## non-crystalline magnesium aluminum scandium oxide (Mg0.56Al0.35Sc0.09O1.22)
ML-HSE06 results
remark: a learned potential made the glass
estimated gap with tail states: 4.72 eV

## PrSF(001) [P4/nmm]/GaN(110) [F-43m]
ML-r2SCAN+rVV10 with HSE06 band edges results
remark: 4f levels left out
valence offset (film less substrate): -0.07 eV